Inset: Y0.01Mg2.99Bi0.1Sb1.9; ML-estimated transverse sound speed = 1.89 km/s.